## Sn$_{4}$CoRu$_{2}$Ga [#166]
ML-r2SCAN results
plasma energy ħω_p: 3.51 eV

## interface between SiTa and a-ZrO$_{2}$
ML-r2SCAN results
remark: a learned potential made the glass
work of adhesion W$_{ad}$ for rigid separation: 1.93 J/m2

## SrSi2 [P6/mmm]
ML-r2SCAN results
shear modulus μ: 25.9 GPa

## ZnTe(110)/Bi$_{2}$S$_{3}$(100) junction
ML-r2SCAN+rVV10 with HSE06 band edges results
valence band offset of ZnTe with respect to Bi$_{2}$S$_{3}$: 1.21 eV